Machine-learning estimates, not calculations

crystal & symmetry & case & method & result \\
\hline
β-Ga2O3 & - & nearest-neighbour pair of a single Cl interstitial and the Be_Ga substitutional defect & ML-predicted HSE06 & binding energy of the complex formed via Be_Ga(0) + Cl_i(+1) → Be_Ga–Cl_i(+1) 1.03 eV \\
Hf0.5Zr0.5O2 in hafnia's polar orthorhombic form, with Hf and Zr in alternate (001) planes & - & Cu_Hf-Te_O pair & ML-HSE06 & binding energy (positive if they attract) (Cu_Hf(-1) + Te_O(+2) → Cu_Hf–Te_O(+1)) 3.35 eV \\
monoclinic HfO2 & P21/c & nearest-neighbor pair of magnesium on the hafnium site and cadmium in place of one hafnium atom & estimated HSE06 & binding energy of the neutral pair 0.95 eV \\
4H-SiC & P63mc & Mg_Si-Co_i complex & ML-HSE06 & binding energy (positive if they attract) (between neutral defects) 3.98 eV \\